Surrogate-model predictions

HfZrO4 in Pc, Al on Hf's site next to a vacancy of Hf, an ordered alloy by ML-predicted HSE06 => energy released by the reaction Al_Hf(0) + v_Hf(0) → Al_Hf–v_Hf(0) 1.15 eV
diamond (C), one Ge atom in place of a host C atom paired with the Ni_i defect at nearest-neighbour distance by ML-estimated HSE06 => binding energy (positive if they attract) (Ge_C(0) + Ni_i(0) → Ge_C–Ni_i(0)) 0.24 eV
BAs in F-43m, Au interstitial with charge +1, zinc-blende by surrogate HSE06 => diffusion barrier 1.12 eV
wurtzite GaN, nearest-neighbor pair of Se substituting for N and substitutional S on the N sublattice by ML-estimated HSE06 => binding energy for S_N(+1) + Se_N(+1) → S_N–Se_N(+2) -0.46 eV
litharge-type SnO, K atom occupying a Sn site next to Lu on the Sn site by surrogate HSE06 => energy gain upon K_Sn(-1) + Lu_Sn(-1) → K_Sn–Lu_Sn(-2) -0.24 eV
α-quartz SiO2 in P3221, As-on-Si substitution directly beside substitutional Sr on the Si site by ML-predicted HSE06 (remark: shallow levels aren't counted) => (+2/+1) level measured from the valence band maximum 0.62 eV
ZnO in P63mc, interstitial N atoms, q = +3, wurtzite by ML-HSE06 => migration barrier 1.49 eV
zircon-type HfSiO4, carbon atom occupying a hafnium site next to substitutional molybdenum on the hafnium sublattice by ML-predicted HSE06 => binding energy (positive if they attract) (C_Hf(-4) + Mo_Hf(-2) → C_Hf–Mo_Hf(-6)) -0.79 eV
CaF2 in Fm-3m, C on F's site next to Te on F's site by surrogate HSE06 (remark: shallow levels aren't counted) => transition level below conduction band (+1/0) 4.73 eV
HfO2, interstitially diffusing W carrying total charge +6, monoclinic by ML-predicted r2SCAN => kinetic barrier to long-range diffusion 2.44 eV
bixbyite Y2O3, Ge substituting for Y and In at a site normally held by Y side by side by surrogate HSE06 => binding energy (positive if they attract) (Ge_Y(-1) + In_Y(0) → Ge_Y–In_Y(-1)) 0.16 eV
3C-SiC, Ge on Si's site next to interstitial Co by ML-predicted HSE06 => E_B (neutral) -0.05 eV
zinc-blende GaAs, complex of an As atom at an interstitial site and interstitial Be by estimated HSE06 => binding energy (positive if they attract) (As_i(-1) + Be_i(+2) → As_i–Be_i(+1)) 1.66 eV
wurtzite AlN, boron in place of one aluminum atom next to an indium atom occupying an aluminum site by estimated HSE06 (remark: shallow levels aren't counted) => E(+1/0) − E_VBM 0.64 eV
GeO2 in P42/mnm, Co migration by the interstitial mechanism, rutile, charge +1 by estimated HSE06 => activation energy for migration 0.46 eV
diamond-cubic Ge, single S atom replacing Ge adjacent to the Ge_i defect by ML-HSE06 => energy lowering upon pairing, S_Ge(0) + Ge_i(+2) → S_Ge–Ge_i(+2) 1.98 eV